* ClF4LiNp in No. 12: ML-r2SCAN electron density of states mass 17.2 m_e
* C5H3BrN2S in No. 14: ML-r²SCAN+rVV10 electron density of states mass 6.2 m_e
* TaGaGeSe6 in Cmm2: ML-r²SCAN+rVV10 electron density of states mass 0.94 m_e
* PrMnCl6 in P-6: ML-r²SCAN+U electron density of states mass 5.3 m_e
* S15Sb8Sr3 in No. 15: ML-r²SCAN+rVV10 electron density of states mass 1.71 m_e
* BrC8In5O3 in No. 1: ML-r²SCAN+rVV10 electron density of states mass 1.64 m_e
* B2Mg3N8Sr4Zr in No. 2: ML-r2SCAN electron density of states mass 0.48 m_e
* Cr3O24P6V4 in No. 2: ML-r²SCAN+U electron density of states mass 13.3 m_e
* B30H34 in P-1: ML-r²SCAN+rVV10 electron density of states mass 5.7 m_e
* lithium magnesium gallium fluoride Li2MgGaF7 in No. 74: ML-r2SCAN electron density of states mass 0.67 m_e
* manganese indium titanium oxide MnIn2TiO6 in No. 146: ML-r²SCAN+U electron density of states mass 0.39 m_e
* Cu3Na6S14Sb3W in No. 18: ML-HSE06+SOC electron density of states mass 1.94 m_e
* O4S4SiZn6 in No. 15: ML-r2SCAN electron density of states mass 0.28 m_e
* O2P in No. 7: ML-r²SCAN+rVV10 electron density of states mass 3.0 m_e
* KAlTe2 in I4/mcm: ML-r²SCAN+rVV10 electron density of states mass 0.38 m_e
* ClIrS in No. 12: ML-r²SCAN+rVV10 electron density of states mass 1.91 m_e
* FeIrTa2O8 in R3c: ML-r²SCAN+U electron density of states mass 15.2 m_e
* Be2Ga4Se7Te in No. 2: ML-r²SCAN+rVV10 electron density of states mass 0.254 m_e
* Cl6CsGeY in No. 149: ML-r²SCAN+rVV10 electron density of states mass 4.0 m_e
* yttrium gold fluoride YAu3F12 in No. 167: ML-r2SCAN electron density of states mass 10.0 m_e
* Ag12BiC14La7Se42Te4 in No. 15: ML-r²SCAN+rVV10 electron density of states mass 2.9 m_e
* C9H7BrN2O in No. 14: ML-r²SCAN+rVV10 electron density of states mass 6.4 m_e
* ZnCl2 in I41/acd: ML-r²SCAN+rVV10 electron density of states mass 0.43 m_e
* strontium titanium oxide Sr2Ti3O8 in No. 12: ML-r²SCAN+U electron density of states mass 5.0 m_e